At the ML-DFT-r2SCAN level, thallium calcium oxide (Tl2Ca2O5) (space group #12) shows an elastic shear modulus of 40.5 GPa.

At the ML-r2SCAN+rVV10 level, P6/mmm YSi2(11-20) with a P-6m2 MoP(10-11) overlayer, fit 2 (remark: this method failed a lab check) shows a work of separation of 2.73 J m⁻².

According to ML-r2SCAN with HSE06 band edges, VSn2 on AlGaN2(0001) (remark: this method failed a lab check) has a Schottky barrier to the conduction band of 1.14 eV.

At the ML-DFT-r2SCAN level, a (10-10)-oriented surface of barium manganese tungsten oxide (BaMnW3O8) (space group #186) shows a surface energy per unit area of 1.30 J m⁻².

According to ML-r2SCAN+rVV10 with HSE06 band edges, Pm-3m KMgF3(100) on Pm-3m CsBr(110), fit 2 has a valence band offset ΔE_v (positive if lower in the substrate) of -3.12 eV.

According to ML-DFT-r2SCAN, gold dissolved at low concentration in palladium has a solution enthalpy referenced to the pure solute element of -0.13 eV.

At the ML-DFT-r2SCAN level, the TaB2/AlGaN2(000-1) metal-semiconductor junction shows a specific interface energy γ_i of -0.16 J m⁻².

According to ML-DFT-HSE06, Zn on Si's site in Ag2ZnSiSe4 (space group Pc) (remark: further charges may be stable) has a (0/-) acceptor level above the valence band of 0.45 eV.

According to ML-DFT-r2SCAN, the (100) surface of Y2Pd6Sb3 (space group P4bm) has a r²SCAN adsorption energy of N of -0.15 eV.

At the ML-r2SCAN+rVV10 level, a (02-21)-oriented surface of Nb-Mo-Al-Sc compound Nb3Mo3AlSc (space group #146) shows a surface energy per unit area of 2.64 J m⁻².

At the ML-DFT-r2SCAN level, GdYMgB4O10 (space group #26) shows an effective hole mass of 7.1 mₑ.

At the ML-r2SCAN+rVV10 level, glassy SiO2–B2O3–P2O5 (67.5 mol% SiO2, 19.2 mol% B2O3, 13.2 mol% P2O5) (remark: a learned potential made the glass) shows a mass per unit volume of 2.19 g/cm3.

According to ML-HSE06 with spin–orbit coupling, the HgxMg1−xSe (x = 0.5)/CdS interface on InAs(001) (remark: this method failed a lab check) has a conduction band offset ΔE_c (positive if lower in the first layer) of 0.20 eV.

According to ML-DD-RSH-CAM, P_S in strontium gallium aluminum sulfide (SrGaAlS4) (space group #125) (remark: further charges may be stable) has a (0/-) acceptor level above the valence band of 2.26 eV.

At the ML-r2SCAN+U on a learned potential's paths level, antimony vacancy hopping in NaMg3SbO6 (space group #5) (ion charge: 2, path: the easiest) shows a migration energy of 2.35 eV.

According to ML-DFT-r2SCAN, potassium iridium oxide (K8Ir3O8) (space group #83) has an estimated band gap E_g of 0.27 eV.